At the ML model of the study of adsorption in HSE06+D4 (starting from r2SCAN's structures) level, the (010) surface of magnesium cobaltite (MgCo2O4) in #9 shows a F adsorption energy (HSE06+D4) of -0.3 eV.